According to ML-r²SCAN, HfScMnCoAg (space group P3m1, #156) has a density of states at the Fermi level of 0.577 per eV per atom.